Machine-learning estimates for possibly hypothetical materials

ML-r²SCAN run on Co3Ga in P63/mmc, hexagonal, (11-20) facet finished: work function φ = 4.4 eV
ML-r2SCAN+U run on Cs4Nb2O7 in C2/m, monoclinic finished: bulk modulus = 25 GPa
ML-r2SCAN with HSE06 band edges run on ordered Mg0.5Zn0.5Se0.5S0.5 in R3m, rhombohedral, point defect Li_Mg (remark: further charges may be stable) finished: ε(0/1−) − E_v = 0.5 eV
ML-r2SCAN+rVV10 with HSE06 band edges run on cubic aluminum(111)/rhombohedral RbYS2(10-14) interface (remark: this method failed a lab check) finished: Schottky barrier Φ_n = 0.8 eV
ML-DD-RSH-CAM run on Ba2GeO4 in Pna21, Ba vacancy (remark: further charges may be stable) finished: ε(0/1−) − E_v = 2.2 eV
ML-r2SCAN+rVV10 run on cubic scandium nitride (100)/hexagonal zinc oxide (10-10) interface, fit 3 (remark: this method failed a lab check) finished: ideal work of separation = 1.3 J m-2
ML-vdW-DF3-opt2 run on Ce2BC in C2/m, monoclinic, (10-1) facet finished: work function φ = 2.7 eV
ML-r²SCAN run on Bi2BeSe4 in C2/m, monoclinic finished: modulus of rigidity (G) = 12 GPa
ML-optB86b-vdW run on AgAuSe4 in P21/m finished: formation energy from the elements = 0.0 eV atom⁻¹
ML-r²SCAN run on SrEr3Co7Si7 in P4/nmm, tetragonal (remark: 4f levels left out) finished: predicted band gap = 0.0 eV
ML-HSE run on Bi4Sb2O11 in P-1, (101) surface, from the bulk band edges finished: ionisation energy = 6.3 eV
ML-r²SCAN run on In4Ga2Te9 in C2, monoclinic finished: isotropic average of the lattice thermal conductivity tensor at 300 K without isotopic disorder (phonon Boltzmann equation, r2SCAN meta-GGA) = 1.5 W/m-K
ML-r2SCAN+rVV10 with HSE06 band edges run on hexagonal chromium aluminum carbide (0001)/monoclinic Mg3P2O8(011) interface (remark: this method failed a lab check) finished: Schottky barrier Φ_n = 2.5 eV
ML-r2SCAN+rVV10 on a learned potential's paths run on Ge2As2Te5 in P-3m1, Te migration by the vacancy mechanism, charge: 3, path: the easiest finished: migration energy = 1.0 eV
ML-r2SCAN and r2SCAN+rVV10 run on Cs2BaPbSb2 in Pmc21 finished: static dielectric constant ε_0 = 16
ML-r2SCAN with HSE06 band edges run on LiTlHgF4 in P21/m, monoclinic, point defect Li_F (remark: further charges may be stable) finished: ε(0/1−) − E_v = 2.8 eV
ML-r²SCAN run on TiCu/AlGaSb2(001) Schottky junction finished: interfacial energy per unit area (γ_int) = 0.2 J m-2
ML-r2SCAN and r2SCAN+rVV10 run on Cs3TaSe3S4 in P63, hexagonal finished: static dielectric constant ε_0 = 6.3
ML-r²SCAN run on Y2ZnS4 in Pnma, orthorhombic finished: bulk modulus = 70 GPa
ML-HSE run on IrPSe in Pbca, orthorhombic, point defect H_i (remark: further charges may be stable) finished: ε(1+/0) − E_v = 1.6 eV
ML-r²SCAN run on FePd6Bi in P4/mmm, (113) surface finished: work function φ = 4.6 eV
ML-r2SCAN+rVV10 run on ZrBeAl in P-6m2, hexagonal finished: bulk modulus = 120 GPa
ML-r²SCAN run on MoTi on top of a-ZrO2, with 7 interfacial O atoms per nm² (remark: a learned potential made the glass; this method failed a lab check) finished: metal gate effective work function = 3.8 eV
ML-r2SCAN+rVV10 run on non-crystalline Ge5Se77Te18 (remark: a learned potential made the glass) finished: ρ = 4.6 g/cm3